Machine-learning estimates (not simulated directly):

compound  symmetry  method  Poisson's ratio σ
Y<sub>7</sub>Cu<sub>2</sub>Ni<sub>2</sub>Sn<sub>3</sub>  Pm  ML-r²SCAN  0.302
LuRh<sub>2</sub>  Fd-3m  ML-r²SCAN  0.319
MoNi<sub>2</sub>PtN  P4/mmm  ML-r²SCAN  0.339
YAuPd  P-62m  ML-r²SCAN  0.368
ZnFe<sub>8</sub>  I4/mmm  ML-r²SCAN  0.347
CuCr<sub>5</sub>S<sub>8</sub>  P2/m  ML-r²SCAN  0.279
Ti<sub>3</sub>SeO<sub>3</sub>  P2<sub>1</sub>/m  ML-r²SCAN  0.277
MgZn<sub>2</sub>As<sub>2</sub>  P-3m1  ML-r²SCAN  0.296
Zn<sub>3</sub>Al<sub>13</sub>  Amm2  ML-r²SCAN  0.313
MgTi<sub>4</sub>Ag  Pnma  ML-r²SCAN  0.299
Pt5InAl2  I4/mmm  ML-r²SCAN  0.346
VAlGe  Fdd2  ML-r²SCAN+rVV10  0.206
YPtF<sub>7</sub>  P2<sub>1</sub>/c  ML-r²SCAN  0.245
Sr<sub>2</sub>PtO<sub>4</sub>  Pbcm  ML-r²SCAN  0.301
RhNiCu<sub>2</sub>  R3m  ML-r²SCAN  0.329
C<sub>12</sub>H<sub>16</sub>Cu<sub>3</sub>N<sub>16</sub>Pd<sub>2</sub>  C2/m  ML-r²SCAN+rVV10  0.327
Ti<sub>2</sub>SiAl  P4/mmm  ML-r²SCAN  0.254
Os<sub>4</sub>Mn<sub>8</sub>Be<sub>3</sub>Si  R-3m  ML-r²SCAN  0.266
TiPtZn  Cmcm  ML-r²SCAN  0.349
Rb<sub>2</sub>EuMgSb<sub>2</sub>  P-4m2  ML-r²SCAN  0.263
Y<sub>2</sub>Mn<sub>5</sub>Co<sub>12</sub>  R-3m  ML-r²SCAN  0.305
Hf2PtAu  Pca21  ML-r²SCAN  0.357
MnGeSe<sub>4</sub>  C2/m  ML-r²SCAN+rVV10  0.274
FrK<sub>7</sub>Li<sub>4</sub>Lu<sub>4</sub>As<sub>8</sub>  Ibam  ML-r²SCAN+rVV10  0.246